Estimates, from a fitted model

For each compound: ML-estimated thermal conductivity [W/(cm K)]; ML-estimated enthalpy of formation [eV/atom]
InGaTe3: 0.0093 -0.48
Hf0.33Zr0.67B2: 1.06 -1.1
ScGeTe3: 0.0154 -0.75
Al4Zn3Cd5O14: 0.074 -2.2
RbGdTi2O6 (space group Pm-3m): 0.0286 -3.3
SiS (silicon monosulfide): 0.103 -0.59
Cu0.8Ag0.2S2: 0.122 -0.16
K3AuS2: 0.0130 -1.1
NaCa2Ta3O10 (space group P4/mmm): 0.0200 -3.1
GeS0.08Te1.92 (space group I-42d): 0.0141 -0.12
Mg5MnGe3: 0.0354 -0.29
PAgSO: 0.0076 -0.8
Yb2Ni7P4: 0.128 -0.9
Tl3PS3 (space group R3m): 0.00450 -0.39
HoLa2TaO7: 0.0110 -3.7
LiY0.8Er0.2F4: 0.0433 -4.1
Sn0.56Ca0.44Se: 0.0109 -1.2
TlAg3Se2: 0.00225 -0.20
NbFe1.372Co0.02Te3: 0.0175 -0.35
KZn4As3O12: 0.0231 -1.8
Ge3Sb2S6: 0.0135 -0.35
Zn4Hf3S10 (space group Fmmm): 0.0148 -1.4
MgFPbBiS3: 0.0087 -1.2
Ca0.75Ba0.25F2: 0.0354 -4.2
NaBi0.2Nd0.8Te2: 0.0076 -1.3
Na0.8Li0.2Cl: 0.0311 -2.1
Nd3Y5O12: 0.0426 -3.9
Te0.9Se0.1: 0.0125 -0.03
TiCCl3F3: 0.0170 -1.9
Zn2Co12P7: 0.0305 -0.55
ZrSe: 0.063 -1.5
Rb2Sn4PbI4Cl10: 0.00334 -1.2